Surrogate-model predictions

| crystal | method | remark | work of separation [J m-2] |
|---|---|---|---|
| VB2(10-11) on a LaCu2(10-11) substrate | ML-r2SCAN+rVV10 | - | 3.13 |
| P4/mmm TiAlN2(110) [rock salt (100)] on Fm-3m TaN(100) | ML-r2SCAN+rVV10 | - | 1.49 |
| I4/mmm Gd2BiO2(001) on R-3m Ca2AsI(10-14) | ML-r2SCAN+rVV10 | this method failed a lab check: work of separation | 0.89 |
| P63/mmc Cr2AlC(10-10) on I4/mcm CoSn2(100) | ML-r2SCAN+rVV10 | - | 1.75 |
| Ti3B4(001) on a CaCO3(0001) substrate | ML-r2SCAN+rVV10 | this method failed a lab check: work of separation | 1.07 |
| MoP(10-11) on a PdGe(011) substrate | ML-r2SCAN+rVV10 | - | 2.52 |
| TiB2(10-12) on a Ta3Al2C(100) substrate | ML-r2SCAN+rVV10 | - | 4.31 |
| I41/amd ScPO4(110) on Pm-3m SrTiO3(100) | ML-r2SCAN+rVV10 | - | 0.65 |
| LaZn(111) on a CoGa3(001) substrate | ML-r2SCAN+rVV10 | - | 2.85 |
| CuSe2(010) on a Ta3N5(001) substrate | ML-r2SCAN+rVV10 | this method failed a lab check: work of separation | 0.92 |
| K(111) on a Zr(0001) substrate | ML-r2SCAN+rVV10 | - | 0.98 |
| ilmenite-structured MgTiO3(10−14)–Os(0001) interface | ML-r2SCAN+rVV10 | this method failed a lab check: a work of adhesion's change between two substrates | 1.39 |
| CoPt(101) on a PtO2(100) substrate | ML-r2SCAN+rVV10 | this method failed a lab check: work of separation | 3.04 |
| WB2(0001) on a CdF2(111) substrate | ML-r2SCAN+rVV10 | this method failed a lab check: work of separation | 1.49 |
| Pt5Se4(001) on a LaRh2(110) substrate | ML-r2SCAN+rVV10 | - | 2.52 |
| Sr-ended orthorhombic perovskite-structured SrSnO3(010)–Ce(001) interface | ML-r2SCAN+rVV10 | this method failed a lab check: a work of adhesion's change between two substrates | 1.53 |
| NbB(001) on a Li(111) substrate | ML-r2SCAN+rVV10 | - | 2.32 |
| Cmcm TaB(010) on C2/m Hf2Te(001) | ML-r2SCAN+rVV10 | - | 2.6 |
| TaNi3(010) on a LaN(100) substrate | ML-r2SCAN+rVV10 | this method failed a lab check: work of separation | 2.5 |
| Ga(010) on MgGa2O4(001) (spinel structure) | ML-r2SCAN+rVV10 | this method failed a lab check: a work of adhesion's change between two substrates | 0.44 |
| TaP(101) on a δ-NbN(100) substrate | ML-r2SCAN+rVV10 | - | 2.44 |
| RbI(100) on a rhombohedral LaAlO3(01-12) substrate | ML-r2SCAN+rVV10 | - | 0.75 |
| I4/m Ti4O5(001) on I4/mmm Sr4As2O(001) | ML-r2SCAN+rVV10 | this method failed a lab check: work of separation | 1.44 |
| Bi2GeTe4(0001) on a KCuO2(010) substrate | ML-r2SCAN+rVV10 | - | 0.15 |
| Ti9Se2(100) on a tetragonal ZrO2(100) substrate | ML-r2SCAN+rVV10 | this method failed a lab check: work of separation | 2.49 |
| CaO2(001) on a TlCl(100) substrate | ML-r2SCAN+rVV10 | - | 0.23 |
| Cmc21 MoP2(010) on P42/mmc PtS(110) | ML-r2SCAN+rVV10 | this method failed a lab check: work of separation | 1.82 |
| Nb5B6(010) on a CaTe(100) substrate | ML-r2SCAN+rVV10 | this method failed a lab check: work of separation | 1.69 |
| Fd-3m ZrMo2(111) on Fm-3m VN(100) | ML-r2SCAN+rVV10 | - | 3.53 |
| Immm Ti3B4(001) on P42/mnm MoO2(100) | ML-r2SCAN+rVV10 | - | 2.8 |
| Bi2Se3O10(100) on a MgTe(11-20) substrate | ML-r2SCAN+rVV10 | - | 0.53 |
| fcc Co(110) on a Cr2AlC(0001) substrate | ML-r2SCAN+rVV10 | - | 5.15 |